Surrogate-model predictions

| crystal | method | remark | work of separation [J/m²] |
|---|---|---|---|
| interface between Ag(111) and NbO(110) | ML-r²SCAN+rVV10 | this method has passed no lab check, and failed one on pairs that react | 2.11 |
| face-centered cubic Pt(111) deposited on cubic Ge(100) | ML-r²SCAN+rVV10 | this method failed a lab check: work of separation | 3.17 |